Estimates, from a fitted model

Columns: ML-estimated direct band gap [electron-volts]; ML-estimated melting point [kelvin]; ML-estimated formation enthalpy [eV/atom]; ML-estimated bulk modulus [gigapascals]; ML-estimated static dielectric constant ε_s
SrO0.97Pt0.03HBr (C2/m): 5.11, 980, -2.2, 31, 7.6
CsLa₂F₇: 9.77, 1362, -4.2, 53, 9
Sr3Ag2Sn2Se8: 1.81, 1181, -1.1, 42, 17
Fe0.33Ga1.67O3: 3.72, 1757, -2.1, 200, 14
BiH₂Br: 2.18, 368, -0.14, 16, 11
Li₀.₉₉Rb₀.₀₁InO₂: 4.14, 1839, -2.0, 110, 15
Mg₀.₉Ca₀.₁S: 4.72, 1847, -1.8, 73, 15
Cs2LaBr5: 5.29, 987, -2.2, 14, 7.7
Sn₀.₅₄TePb₀.₄₆: 0.28, 1098, -0.33, 40, 400
Al1.02In1.96Ga0.32B0.7P4: 2.09, 1334, -0.37, 80, 13
ordered CdTe₀.₅S₀.₅: 1.71, 1349, -0.62, 52, 10
Si0.026Ge0.966Sn0.0078Ir0.0002: 0.87, 959, -0.01, 73, 17
HfH₄: 2.40, 1181, -0.32, 100, 17
Cd2Si: 1.10, 854, 0.02, 63, 23
Cd2Os1.6N0.4O7: 1.40, 1226, -1.1, 120, 20
BaDyCuSe3: 2.14, 1548, -1.8, 50, 14